These calculated values have been blurred a little, so none is exact

## wurtzite GaN in P63mc, O on N's site next to Sn on Ga's site
approximate HSE06 results
pairing energy (O_N^{+} + Sn_Ga^{+} ⇌ (O_N–Sn_Ga)^{2+}, positive if bound): -0.93 eV

## ordered Hf0.5Zr0.5O2 in Pc, tantalum dopant on a hafnium site adjacent to hydrogen at an interstitial site, alloy with ordered site occupancy
approximate HSE06 results
pairing energy (Ta_Hf^{+} + H_i^{+} ⇌ (Ta_Hf–H_i)^{2+}, positive if bound): 0.36 eV

## monoclinic HfO2 in P21/c, lanthanum dopant on a hafnium site adjacent to a zirconium dopant on a hafnium site
approximate HSE06 results
pairing energy (neutral pair from neutral constituents, positive if bound): -0.63 eV

## AlN, calcium dopant on an aluminum site adjacent to a gallium dopant on an aluminum site
approximate HSE06 results
pairing energy (neutral pair from neutral constituents, positive if bound): -0.14 eV

## α-quartz O2Si, aluminum dopant on a silicon site adjacent to an aluminum dopant on a silicon site
approximate HSE06 results
pairing energy (Fermi energy at the conduction band edge, positive if bound): -1.18 eV

## GaInO4Zn in P2/m, lithium dopant on a zinc site adjacent to a zinc-on-gallium antisite, alloy with ordered site occupancy
approximate HSE06 results
pairing energy (Li_Zn^{-} + Zn_Ga^{-} ⇌ (Li_Zn–Zn_Ga)^{2-}, positive if bound): -0.48 eV

## molybdenite (MoS2) in P63/mmc, fluorine dopant on a sulfur site adjacent to a fluorine dopant on a sulfur site
approximate HSE06 results
pairing energy (neutral pair from neutral constituents, positive if bound): -0.01 eV

## alpha-BeO, boron dopant on a beryllium site adjacent to a fluorine dopant on an oxygen site
approximate HSE06 results
remark: B_Be–F_O can rearrange into a lower defect
pairing energy (Fermi energy at mid-gap, positive if bound): -0.91 eV

## bixbyite In2O3 in Ia-3, Hf on In's site next to Hf on In's site
approximate HSE06 results
pairing energy (Fermi level at the host's own trapped hole's level, positive if bound): -0.08 eV

## 4H-CSi, germanium dopant on a silicon site adjacent to a carbon vacancy
approximate HSE06 results
pairing energy (neutral pair from neutral constituents, positive if bound): 0.3 eV

## OZn, silver dopant on a zinc site adjacent to the zinc self-interstitial
approximate HSE06 results
pairing energy (Fermi energy at the conduction band edge, positive if bound): 1.78 eV

## rutile O2Ti, magnesium dopant on a titanium site adjacent to hydrogen at an interstitial site
approximate HSE06 results
remark: sensitive to the host's soft mode
pairing energy (neutral pair from neutral constituents, positive if bound): 2.81 eV

## MgO, lithium dopant on a magnesium site adjacent to a scandium dopant on a magnesium site
approximate HSE06 results
pairing energy (neutral pair from neutral constituents, positive if bound): 5.62 eV

## α-Al2O3, nitrogen dopant on an oxygen site adjacent to a zinc dopant on an aluminum site
approximate HSE06 results
pairing energy (N_O^{2+} + Zn_Al^{0} ⇌ (N_O–Zn_Al)^{2+}, positive if bound): 1.87 eV

## ZrSiO4 in I41/amd, F on O's site next to interstitial H
approximate HSE06 results
pairing energy (Fermi energy at the valence band edge, positive if bound): -0.36 eV

## rutile O2Sn in P42/mnm, aluminum dopant on a tin site adjacent to a fluorine dopant on an oxygen site
approximate HSE06 results
pairing energy (Al_Sn^{-} + F_O^{+} ⇌ (Al_Sn–F_O)^{0}, positive if bound): 0.31 eV

## Ge, substitutional gallium adjacent to substitutional gallium
approximate HSE06 results
pairing energy (Fermi energy at mid-gap, positive if bound): -0.31 eV

## hexagonal La2O3 in P-3m1, Al on La's site next to F on O's site
approximate HSE06 results
pairing energy (Al_La^{-} + F_O^{+} ⇌ (Al_La–F_O)^{0}, positive if bound): 0.34 eV

## β-Si3N4 in P63/m, C on N's site next to Mg on Si's site
approximate HSE06 results
remark: C_N–Mg_Si can rearrange into a lower defect
pairing energy (neutral pair from neutral constituents, positive if bound): 1.87 eV

## rutile GeO2 in P42/mnm, F on O's site next to Si on Ge's site
approximate HSE06 results
pairing energy (Fermi energy at the valence band edge, positive if bound): 0.19 eV

## Si, lithium at an interstitial site adjacent to oxygen at an interstitial site
approximate HSE06 results
pairing energy (Li_i^{+} + O_i^{0} ⇌ (Li_i–O_i)^{+}, positive if bound): 0.08 eV

## C-type O3Y2, germanium dopant on an yttrium site adjacent to an oxygen vacancy
approximate HSE06 results
pairing energy (Fermi energy at mid-gap, positive if bound): 0.89 eV

## monoclinic O2Zr in P21/c, calcium dopant on a zirconium site adjacent to an oxygen vacancy
approximate HSE06 results
pairing energy (Ca_Zr^{2-} + V_O^{0} ⇌ (Ca_Zr–V_O)^{2-}, positive if bound): 0.14 eV

## zinc-blende InP in F-43m, P on In's site next to a vacancy of In
approximate HSE06 results
remark: P_In–v_In can rearrange into a lower defect; v_In can rearrange into a lower defect
pairing energy (Fermi energy at the conduction band edge, positive if bound): 1.41 eV